A fitted model's guesses for possibly hypothetical materials.

According to ML-r2SCAN+rVV10 with HSE06 band edges, a LaCu2(10-11)/Cs2ZrCl6(100) stack (remark: this method failed a lab check) has a p-type Schottky barrier height of 4.4 eV. According to ML-r2SCAN+rVV10 with HSE06 band edges, a CuAl(11-2)/TiO2(101) (I4_1/amd) stack (remark: this method failed a lab check) has a p-type Schottky barrier height of 3.4 eV. According to ML-r2SCAN+rVV10 with HSE06 band edges, a Ti3AlC(100)/tetragonal Bi2O2S(103) stack (remark: this method failed a lab check) has a p-type Schottky barrier height of 1.7 eV. According to ML-r2SCAN+rVV10 with HSE06 band edges, a NbAs(001)/MgS(100) stack (remark: this method failed a lab check) has a p-type Schottky barrier height of 3.2 eV. At the ML-r2SCAN+rVV10 with HSE06 band edges level, a WTe2(001)/NiF2(100) stack (remark: this method failed a lab check) shows a p-type Schottky barrier height of 4.4 eV. At the ML-r2SCAN+rVV10 with HSE06 band edges level, a Cr(110)/SiSe2(010) stack (remark: this method failed a lab check) shows a p-type Schottky barrier height of 1.4 eV. According to ML-r2SCAN+rVV10 with HSE06 band edges, a Pd7Se4(010)/Y2MoO6(110) stack (remark: this method failed a lab check) has a p-type Schottky barrier height of 2.6 eV. According to ML-r2SCAN+rVV10 with HSE06 band edges, a NiSi(001)/K2PtCl6(110) stack, coincidence cell 3 (remark: this method failed a lab check) has a p-type Schottky barrier height of 2.4 eV. According to ML-r2SCAN+rVV10 with HSE06 band edges, a Co2AlSi2(01-11)/InP(110) stack (remark: this method failed a lab check) has a p-type Schottky barrier height of 1.1 eV. According to ML-r2SCAN+rVV10 with HSE06 band edges, a Re(10-10)/ZrSiO4(110) stack (remark: this method failed a lab check) has a p-type Schottky barrier height of 4.8 eV. At the ML-r2SCAN+rVV10 with HSE06 band edges level, I4/mmm SrGa4(112) on Fm-3m SrO(100) (remark: this method failed a lab check) shows a p-type Schottky barrier height of 3.3 eV. At the ML-r2SCAN+rVV10 with HSE06 band edges level, a Hf2Si(001)/ZnSnO3(11-20) stack (remark: this method failed a lab check) shows a p-type Schottky barrier height of 3.5 eV. At the ML-r2SCAN+rVV10 with HSE06 band edges level, a W2C(010)/Na2Te(111) stack (remark: this method failed a lab check) shows a p-type Schottky barrier height of 2.5 eV. According to ML-r2SCAN+rVV10 with HSE06 band edges, a FeRh(110)/cubic CdSe(110) stack (remark: this method failed a lab check) has a p-type Schottky barrier height of 1.8 eV. At the ML-r2SCAN+rVV10 with HSE06 band edges level, a Co2FeAl(110)/CaO(100) stack (remark: this method failed a lab check) shows a p-type Schottky barrier height of 2.8 eV. At the ML-r2SCAN+rVV10 with HSE06 band edges level, Pm-3m TmTl(100) on P213 FeSi(110) (remark: this method failed a lab check; 4f levels left out) shows a p-type Schottky barrier height of 0.6 eV. According to ML-r2SCAN+rVV10 with HSE06 band edges, a TiTe2(0001)/Pr2O2S(0001) stack (remark: this method failed a lab check; 4f levels left out) has a p-type Schottky barrier height of 0.8 eV. At the ML-r2SCAN+rVV10 with HSE06 band edges level, a tetragonal YSi2(103)/CdTe(110) stack (remark: this method failed a lab check) shows a p-type Schottky barrier height of 0.9 eV. According to ML-r2SCAN+rVV10 with HSE06 band edges, a Co2Al9(101)/As2Se3(010) stack, coincidence cell 2 (remark: this method failed a lab check) has a p-type Schottky barrier height of 0.8 eV. At the ML-r2SCAN+rVV10 with HSE06 band edges level, a Ti(0001)/ZnGa2S4(100) stack (remark: this method failed a lab check) shows a p-type Schottky barrier height of 2.1 eV. At the ML-r2SCAN+rVV10 with HSE06 band edges level, a MgCu2(100)/YOF(0001) stack (remark: this method failed a lab check) shows a p-type Schottky barrier height of 4.7 eV. According to ML-r2SCAN+rVV10 with HSE06 band edges, a ScGe(001)/K2Te(111) stack (remark: this method failed a lab check) has a p-type Schottky barrier height of 2.3 eV. According to ML-r2SCAN+rVV10 with HSE06 band edges, a Gd2BiO2(001)/RuSb2(010) stack (remark: this method failed a lab check; 4f levels left out) has a p-type Schottky barrier height of 0.6 eV. According to ML-r2SCAN+rVV10 with HSE06 band edges, Pm-3m FeCo(110) on Pm-3m Mg3NF3(100) (remark: this method failed a lab check) has a p-type Schottky barrier height of 3.0 eV.